Task: estimate the ML-r2SCAN+rVV10 with HSE06 band edges result for BaSrTi2O6 (100) [perovskite (110)] on a BaF2 (111) substrate, coincidence cell 2.
Answer: valence offset (film less substrate) 2.94 eV

Task: estimate the ML-r2SCAN+rVV10 with HSE06 band edges result for cubic ZrO2 (111) on a ZrSiO4 (110) substrate.
Answer: valence offset (film less substrate) 0.80 eV

Q: What does ML-r2SCAN+rVV10 with HSE06 band edges give for Si3Ge (110) [diamond structure (100)] on a CsAgO (110) substrate?
A: The valence offset (film less substrate) is 1.80 eV.

Q: What does ML-r2SCAN+rVV10 with HSE06 band edges give for HfS2 (0001) on a LaAsTe (101) substrate?
A: The valence offset (film less substrate) is -1.49 eV.

Q: What does ML-r2SCAN+rVV10 with HSE06 band edges give for NaBr (100) on a SrSi6N8 (010) substrate?
A: The valence offset (film less substrate) is -1.40 eV.

Task: estimate the ML-r2SCAN+rVV10 with HSE06 band edges result for NaI (100) on a Bi2GeTe4 (0001) substrate.
Answer: valence offset (film less substrate) -1.04 eV

Q: What does ML-r2SCAN+rVV10 with HSE06 band edges give for Fm-3m BaS(100) on I23 Bi12GeO20(100)?
A: The valence offset (film less substrate) is 0.87 eV.

Task: estimate the ML-r2SCAN+rVV10 with HSE06 band edges result for Tb2O2Te (101) on a SiO2 (100) [P43212] substrate (remark: 4f levels left out).
Answer: valence offset (film less substrate) 3.71 eV

Q: What does ML-r2SCAN+rVV10 with HSE06 band edges give for tetragonal GeO2 (100) on a rhombohedral Al2O3 (0001) substrate?
A: The valence offset (film less substrate) is -2.19 eV.

Task: estimate the ML-r2SCAN+rVV10 with HSE06 band edges result for MgF2 (110) on a Ga2AsP (100) [zincblende (110)] substrate.
Answer: valence offset (film less substrate) -6.36 eV

Task: estimate the ML-r2SCAN+rVV10 with HSE06 band edges result for P42/mnm TiO2(110) on Pmc21 AlInN2(100) [wurtzite (11-20)].
Answer: valence offset (film less substrate) -1.27 eV

Task: estimate the ML-r2SCAN+rVV10 with HSE06 band edges result for cubic GaN (110) on a Bi2Te2S (0001) substrate.
Answer: valence offset (film less substrate) -0.71 eV